Machine-learning estimates, not calculations

A nearest-neighbor pair of Y substituting for Si and a Mg_Hf substitution in zircon-type HfSiO4 was studied in estimated HSE06, where its fixed-charge binding energy for Mg_Hf(0) + Y_Si(+1) → Mg_Hf–Y_Si(+1) equals 1.68 eV.
Nb on Ga moving with a neighbouring V_Ga carrying total charge +1 in zinc-blende GaSb was studied in ML-r2SCAN, where its rate-limiting migration barrier equals 1.72 eV.
Within estimated HSE06, the 1NN complex of one Ca atom in place of a host Hf atom with the Al-on-Zr substitution in Hf0.5Zr0.5O2 in hafnia's polar orthorhombic form, with Hf and Zr in alternate (001) planes (remark: shallow levels aren't counted) is found to have a position of the -1/-3 level above the VBM of 1.71 eV.
Within ML-estimated HSE06, the N interstitial as a nearest neighbour of interstitial Co in polar orthorhombic HfO2 is found to have a binding energy of the pair in charge state 0 of 0.65 eV.
Within ML-HSE06, a nearest-neighbor pair of a Mn_i interstitial and an O_Si substitution in 3C-SiC (remark: shallow levels aren't counted) is found to have a thermodynamic +3/+2 level above the valence band of 0.45 eV.
Within ML-estimated HSE06, Fe on Al's site next to a vacancy of Al in wurtzite AlN is found to have a binding energy of the pair in charge state -2 of 0.4 eV.
Within ML-HSE06, a nearest-neighbor pair of indium in place of one silicon atom and germanium in place of one silicon atom in β-Si3N4 (remark: shallow levels aren't counted) is found to have a transition level above valence band (0/-1) of 0.51 eV.
B on Zr's site next to a vacancy of Zr in monoclinic ZrO2 (P21/c) was studied in estimated HSE06, where its binding energy of the complex formed via B_Zr(-1) + v_Zr(0) → B_Zr–v_Zr(-1) equals 0.97 eV.
An extra Co atom between lattice sites adjacent to Ge on the Ga sublattice in β-Ga2O3 was studied in surrogate HSE06, where its binding energy for E_F pinned at the host's own trapped hole's level equals -0.93 eV.
Within ML-estimated HSE06, the N_O-V_Sr pair in tetragonal SrTiO3 (I4/mcm) (remark: shallow levels aren't counted) is found to have a transition level above valence band (0/-3) of 1.86 eV.
A nearest-neighbor pair of substitutional Sn on the Al sublattice and a Ga_Al substitution in α-Al2O3 (R-3c) was studied in ML-estimated HSE06, where its energy released by the reaction Ga_Al(-2) + Sn_Al(-1) → Ga_Al–Sn_Al(-3) equals -0.22 eV.
Lu_Al with a neighbouring V_Al in the -3 charge state in AlAs (zinc-blende) was studied in surrogate r2SCAN, where its migration barrier equals 2.17 eV.
Within surrogate HSE06, As at a Si site paired with interstitial Cu in alpha-quartz SiO2 (P3221) is found to have a pair binding energy (As_Si(+1) + Cu_i(+2) → As_Si–Cu_i(+3)) of -2.2 eV.
Br on the O site next to a F interstitial in rutile SnO2 was studied in surrogate HSE06 (remark: shallow levels aren't counted), where its energy of the +3/+2 transition above the valence band top equals 0.1 eV.
Sn migration by the interstitial mechanism in La2O3 (P-3m1) (hexagonal, charge +2) was studied in ML-r2SCAN, where its long-range migration barrier equals 1.26 eV.
Within estimated HSE06, chlorine at an oxygen site beside an aluminum atom occupying a titanium site in anatase TiO2 (I41/amd) (remark: shallow levels aren't counted) is found to have a +2/0 level relative to the VBM of 1.31 eV.
Within surrogate HSE06, Mn substituting for Ga immediately neighbouring Y on the Ga sublattice in wurtzite GaN is found to have a charge-neutral pair binding energy of 0.24 eV.
Within surrogate HSE06, substitutional Si on the Ga site directly beside C at a site normally held by P in zinc-blende GaP is found to have a complex binding energy for total charge 0 of 0.61 eV.
Within surrogate HSE06, Hf on Ga's site next to Se on O's site in crystalline InGaZnO4, with Ga and Zn ordered in rows is found to have a binding energy, neutral complex from neutral partners of -0.12 eV.
Within ML-predicted HSE06, a complex of the B-on-Ge substitution and a single Mn atom replacing Ge at nearest-neighbour separation in SiGe, ordered as zinc blende (the real alloy is random) (remark: shallow levels aren't counted) is found to have a transition level above valence band (0/-1) of 0.48 eV.
An extra, interstitial Co atom beside Ga in place of one Y atom in bixbyite Y2O3 was studied in ML-predicted HSE06, where its binding energy of the pair in charge state +1 equals 0.62 eV.
Within ML-predicted HSE06, substitutional Sc on the Zr sublattice beside Hf at a Zr site in ZrSiO4 (I41/amd) (remark: shallow levels aren't counted) is found to have a ε(-1/-2) referenced to the valence band edge of 6.39 eV.
The Mo_Sc-C_i complex in bixbyite Sc2O3 was studied in ML-predicted HSE06 (remark: shallow levels aren't counted), where its +2/+1 thermodynamic level (from VBM) equals 2.67 eV.
Within estimated HSE06, a nearest-neighbor pair of a Sb atom occupying a Ge site and Mg at a Ge site in rutile GeO2 is found to have a binding energy (positive if they attract) (Mg_Ge(-1) + Sb_Ge(+1) → Mg_Ge–Sb_Ge(0)) of 0.63 eV.